Estimates, from a fitted model

# ML-estimated bandgap [eV]; ML-estimated bulk modulus [GPa]; ML-estimated formation enthalpy [eV atom⁻¹]; ML-estimated characteristic Debye temperature [K]; ML-estimated Young's modulus [GPa]
Sr2Pt2O7: 1.61 118 -1.67 339 139
Be3Ga2Si6S18 [P6/mcc]: 4.07 54 -0.93 381 67
NdCaSbO [P4/nmm]: 1.47 68 -2.31 276 85
Nb2GeTe4: 0.23 52 -0.55 210 78
Ag2O0.9Te0.1: 1.34 75 -0.21 153 32.3
SmCrW2O9: 2.35 114 -2.61 394 152
La0.41Y0.59H3: 2.28 73 -0.62 452 116
Mo0.39W0.61Se2: 1.57 47.5 -0.70 241 86
CeCuO2: 2.54 111 -2.59 304 92
Ag1.96Cu0.04CdGeTe4: 0.75 42.3 -0.19 163 39.4
Li3WO4F [Pnma]: 5.20 55 -2.55 403 85
Sr2ZnO2Br2: 3.55 49.9 -2.52 268 69
Bi12.95Sb0.05S17Br3: 1.20 34.0 -0.40 176 45.1
Hg2WO5: 3.07 64 -1.35 209 70
Ga5Cu3SnSe9: 1.52 52 -0.57 247 64
Cs0.2Rb0.8Fe2Se3: 0.71 19.1 -0.74 174 26.9